Formula; Space group; Functional; Δn at 589 nm
ordered CsCl0.25Br0.75; Cmmm, #65; ML-r²SCAN shifted to the HSE06 gap+SOC; 0.0011
BaAgCoF6; P1; ML-r²SCAN+U shifted to the HSE06 gap; 0.08
NaAgSe; P4/nmm, #129; ML-r²SCAN+rVV10 shifted to the HSE06 gap; 0.14
Ba2SbO2TeBr; P21/m; ML-r²SCAN+rVV10 shifted to the HSE06 gap; 0.4
Cd3Mn2ZrO9; P-3m1; ML-r²SCAN shifted to the HSE06 gap; 0.010
AgCdF5; Aea2; ML-r²SCAN shifted to the HSE06 gap; 0.5
C5H7N3OS; P-1; ML-r²SCAN shifted to the HSE06 gap; 0.4
Sr5Te4S; Immm; ML-r²SCAN+rVV10 shifted to the HSE06 gap; 0.004